Estimated by a model fitted to DFT

Fm-3m SnF3(100) on F-43m TiNiSn(110) / ML-predicted r²SCAN+rVV10 / work of separation 0.94 J/m²
P6$_{3}$/mmc Cr$_{2}$AlC (10-10)/P2$_{1}$/c As$_{2}$S$_{3}$ (010) stack / ML-predicted r²SCAN+rVV10 (remark: this method failed a lab check: work of separation) / work of separation 1.07 J/m²
I41/amd HfSiO4(101) on F-43m YNiSb(110) / ML-predicted r²SCAN+rVV10 / work of separation 1.57 J/m²
C2/m Pt$_{3}$Si (10-1)/P6$_{3}$mc GaN (11-20) stack / ML-predicted r²SCAN+rVV10 (remark: this method failed a lab check: work of separation) / work of separation 2.23 J/m²